Estimated by a model fitted to DFT

According to ML-predicted r2SCAN+rVV10, CdTe (110) (F-43m) on a BaAgSb (10-12) (P63/mmc) substrate has an interfacial work of separation of 0.87 J m-2.
According to ML-predicted r2SCAN+rVV10, NbAs (101) (I41md) on a Pd3P2S8 (0001) (P-3m1) substrate (remark: this method failed a lab check: work of separation) has an interfacial work of separation of 1.73 J m-2.